Rough figures, taken from calculations and perturbed at random

{"formula": "Sc2O3", "sg": "Ia-3", "case": "Cl migration by the vacancy mechanism, bixbyite, on O's site, paired with a vacancy of O, charge +3", "xc": "approximate r2SCAN", "E_mig for 3D diffusion [eV]": 2.44}
{"formula": "α-Al₂O₃", "sg": "R3̄c", "case": "Hf substitutional on Al paired with a La substitutional on Al", "xc": "approximate HSE06", "binding energy ((Hf_Al–La_Al)•• from Hf_Al• + La_Al•, positive = bound) [eV]": 0.27}
{"formula": "zinc-blende GaAs", "sg": "F-43m", "case": "Ga on As's site next to N on As's site", "xc": "approximate HSE06", "binding energy ((Ga_As–N_As)′ from Ga_As′ + N_As×, positive = bound) [eV]": 0.46}
{"formula": "4H-SiC", "case": "diffusion of interstitial Hf, q = 0", "xc": "approximate r2SCAN", "remark": "The lowest form's or the saddle's largest moves, in the smaller cell and then in HSE06, add up to over 0.8 Å, so HSE06's value is less sure", "energy barrier for migration within the (0 0 1) plane [eV]": 2.12}
{"formula": "beta-Ga₂O₃", "case": "Ge substitutional on Ga paired with a Si substitutional on Ga", "xc": "approximate HSE06", "binding energy (neutral defects, positive = bound) [eV]": 0.02}
{"formula": "HfSiO₄", "sg": "I4₁/amd", "case": "F substitutional on O paired with a vacancy on the Hf sublattice", "xc": "approximate HSE06", "remark": "F_O–v_Hf(-5) has rearranged away from the named sites; the host may rearrange around F_O–v_Hf(-5); F_O–v_Hf(-5) may not be converged; the host may rearrange around F_O(-1); v_Hf(-4) may not be converged", "binding energy ((F_O–V_Hf)′′′′′ from F_O′ + V_Hf′′′′, positive = bound) [eV]": -0.44}
{"formula": "2H-WSe₂", "case": "Nb substitutional on W paired with a vacancy on the W sublattice", "xc": "approximate HSE06", "remark": "at or just beyond a band edge in HSE06", "(+/0) thermodynamic transition level above the valence band edge [eV]": 0.29}
{"formula": "diamond cubic Si", "sg": "Fd3̄m", "case": "As at a substitutional site paired with Pt at a substitutional site", "xc": "approximate HSE06", "(0/-) thermodynamic transition level below the conduction band edge [eV]": -0.4}